{"formula": "tetragonal Ba2ZrO4(110)/tetragonal BaTe2(101) junction", "xc": "ML-r²SCAN+rVV10 with HSE06 band edges", "valence-band offset (Ba2ZrO4 minus BaTe2) [eV]": -2.2}